Estimated by a model fitted to DFT

Q: What does ML-estimated r²SCAN+rVV10 give for Pa(110)/CuGaS₂(101) (remark: this method failed a lab check: work of separation)?
A: The interfacial work of separation is 2.42 J/m².

Task: estimate the ML-estimated r²SCAN+rVV10 result for NiMnSb(110)/Bi₃Se₄(0001).
Answer: interfacial work of separation 1.19 J/m²

Q: What does ML-estimated r²SCAN+rVV10 give for ZrH₂(101)/Sr₂ZnN₂(001) (remark: this method failed a lab check: work of separation)?
A: The interfacial work of separation is 1.06 J/m².

Task: estimate the ML-estimated r²SCAN+rVV10 result for AlF₃(101̄4)/BiInO₃(010).
Answer: interfacial work of separation 1.11 J/m²

Q: What does ML-estimated r²SCAN+rVV10 give for the interface between Cu(111) and ReB₂(112̄0) (remark: this method has passed no lab check, and failed one on pairs that react)?
A: The interfacial work of separation is 3.88 J/m².

Task: estimate the ML-estimated r²SCAN+rVV10 result for Ti₂InN(101̄0)/HfPdSn(110) (remark: this method failed a lab check: work of separation).
Answer: interfacial work of separation 1.78 J/m²

Task: estimate the ML-estimated r²SCAN+rVV10 result for TaS₂(0001)/TiS₃(001) (remark: this method failed a lab check: work of separation).
Answer: interfacial work of separation 0.33 J/m²

Q: What does ML-estimated r²SCAN+rVV10 give for P4/mmm FePt(001) on P63/mmc CuAlO2(10-10) (remark: this method failed a lab check: work of separation)?
A: The interfacial work of separation is 1.82 J/m².

Task: estimate the ML-estimated r²SCAN+rVV10 result for the interface between Sc(0001) and Al-terminated LiAlO₂(101) (remark: this method failed a lab check: a work of adhesion's change between two substrates).
Answer: interfacial work of separation 2.55 J/m²

Task: estimate the ML-estimated r²SCAN+rVV10 result for V₆Si₅(011)/MgB₂(101̄0).
Answer: interfacial work of separation 4.54 J/m²

Task: estimate the ML-estimated r²SCAN+rVV10 result for Ta₃AlC₂(0001)/LaMg₃(100).
Answer: interfacial work of separation 2.53 J/m²

Q: What does ML-estimated r²SCAN+rVV10 give for TaAs(001)/FeS₂(100) (remark: this method failed a lab check: work of separation)?
A: The interfacial work of separation is 3.24 J/m².

Q: What does ML-estimated r²SCAN+rVV10 give for InGaP₂(001) [zincblende (100)]/monoclinic Al₂O₃(100)?
A: The interfacial work of separation is 0.54 J/m².

Task: estimate the ML-estimated r²SCAN+rVV10 result for NbP(001)/Cu₂HgSiSe₄(010) (remark: this method failed a lab check: work of separation).
Answer: interfacial work of separation 2.32 J/m²

Q: What does ML-estimated r²SCAN+rVV10 give for I41/amd Sn(100) on F-43m TbNiSb(110) (remark: this method failed a lab check: work of separation)?
A: The interfacial work of separation is 1.46 J/m².

Q: What does ML-estimated r²SCAN+rVV10 give for NbIr₃(111)/CdTe(100) (remark: this method failed a lab check: work of separation)?
A: The interfacial work of separation is 1.97 J/m².